Predictions of a model fitted to DFT for real and hypothetical materials:

| Compound | Space group | System | Functional | Remark | Result |
|---|---|---|---|---|---|
| Na2LiTiF6 | P21/c | - | ML-r²SCAN+U | - | predicted least direct gap 1.91 eV |
| AlCo$_{6}$Y$_{12}$ | No. 204 | - | ML-DFT (r2SCAN) | - | rms Fermi velocity 1.64 ×10⁵ m/s |
| PtLa$_{8}$Sb$_{2}$ | No. 12 | - | ML-DFT (r2SCAN) | - | elastic constant (C12) 31 GPa |
| ordered Ga$_{16}$SbTe$_{7.5}$S$_{15.5}$ | No. 8 | - | ML-HSEsol | - | predicted band gap with spin-orbit coupling 1.85 eV |
| PuAgLa$_{2}$O$_{6}$ | No. 148 | - | ML-r²SCAN shifted to the HSE06 gap | - | refractive index at 589 nm (across c) 2.44 |
| Co4Cu2NaSi | R-3m | - | ML-DFT (r2SCAN) | - | daylight through a 10 nm film 28.5 % |
| Si$_{2}$AgZn | No. 225 | - | ML-DFT (r2SCAN) | - | reflectance (633 nm) 57.6 % |
| NaAuO3 | R3m | - | ML-hybrid DFT (HSE06) | - | predicted band gap with spin-orbit coupling 2.51 eV |
| Pd$_{2}$La$_{2}$O$_{5}$ | No. 84 | H$_\text{i}$ center | ML-hybrid DFT (HSE06) | further charges may be stable | transition level below conduction band (+1/0) 0.59 eV |
| CoRb$_{2}$F$_{6}$ | No. 225 | - | ML-r²SCAN+U | - | hole density of states mass 20.6 m_e |
| Sc$_{8}$Ge$_{8}$AsP$_{6}$CSe$_{6}$ | No. 38 | - | ML-DFT (r2SCAN) | - | least unscreened plasma energy over polarisations 0.80 eV |
| Mg (10$\bar{1}$0) on a Sc$_{5}$Ge$_{3}$ (0001) substrate | - | - | ML-r²SCAN+rVV10 | - | contact potential 0.72 eV |
| Ba3Sr3Bi6Ir2 | P-62m | - | ML-DFT (r2SCAN) | - | cohesive energy 3.54 eV/atom |
| Sn$_{2}$Pd$_{3}$Hf$_{2}$ | No. 160 | - | ML-DFT (r2SCAN) | - | interband ε2 (5 eV) 12.4 |
| amorphous Hf$_{15.5}$Si$_{14.1}$Ba$_{5.6}$O$_{64.8}$ | - | - | ML-r²SCAN with HSE06's shift | a learned potential made the glass; this method failed a lab check | refractive index at 633 nm 1.784 |
| Ca$_{7}$GaB$_{6}$O$_{18}$ | No. 148 | - | ML-DFT (r2SCAN) | - | net moment 0.042 μB per atom |
| Al$_{8}$Au$_{3}$La$_{3}$ | No. 71 | - | ML-DFT (r2SCAN) | - | colour CIELAB (L*) 81.8 |
| CaRa$_{2}$B$_{6}$O$_{12}$ | No. 167 | calculated at 300 K | ML-DFT (r2SCAN) | - | median lifetime (heat carriers) 6.9 ps |
| SnBaGe$_{2}$O$_{7}$ | No. 5 | calculated at 300 K | ML-DFT (r2SCAN) | - | median speed (heat carriers) 2.70 km/s |
| ErPt$_{2}$/H-terminated diamond (001) interface | - | - | ML-r²SCAN with HSE06 band edges | this method failed a lab check; 4f levels left out | hole barrier 1.21 eV |
| Ta5W2C8 | I4/mmm | - | ML-DFT (r2SCAN) | - | volume 10.8 Å³ per atom |
| AlMo$_{2}$Nb | No. 131 | - | ML-DFT (r2SCAN) | - | vibrational free energy (1000 K) -320 meV/atom |
| PdCoRh | No. 47 | - | ML-DFT (r2SCAN) | - | resistivity times mean free path along worst axis 10.9 ×10⁻¹⁶ Ω m² |
| (10$\bar{1}$0)-oriented Sn$_{2}$Ni$_{3}$Ir surface | No. 164 | - | ML-DFT (r2SCAN) | - | tensile surface stress averaged over directions 2.73 N/m |